Read every value below as a machine-learned estimate of what the stated method would give, not as a calculation or measurement. Some random noise has been added.

Going by ML-predicted HSE06, the defect-pair binding energy (all species neutral, positive for attraction) for a single Bi atom replacing Si and the H interstitial side by side in SiGe (F-43m) should be 0.04 eV.
Modelling an interface between amorphous Tm0.7Al0.3O0.91N0.39 and SiGe3(001) containing one Sc atom in an interstitial position (remark: an idealized interface; a learned potential made the glass) with ML-predicted r2SCAN, one finds that the segregation energy (minimum dopant energy over interface sites minus its energy within the semiconductor) is about -5.3 eV.
Question: For the Au(111)/HfO2(-111) (baddeleyite structure) stack with 8.0e14 Cl atoms per square centimetre between the layers (remark: not checked against measurements), what is the impurity-modified work of separation in ML-predicted r2SCAN? Answer: 0.1 J/m².
The ML-predicted HSE06 prediction for the pair dissociation energy (energy needed to split the neutral pair into isolated neutral defects) of Ba at a site normally held by Si and one Br atom in place of a host Ge atom on neighbouring sites in SiGe, ordered as zinc blende (the real alloy is random) is 3.2 eV.
According to ML-predicted r2SCAN, the dopant segregation energy (positive if the dopant prefers the semiconductor interior to every interface site) for the Pd_i defect at the Si(001) face beneath a layer of amorphous AlO1.29N0.14 (remark: an idealized interface; a learned potential made the glass) equals about -0.6 eV.
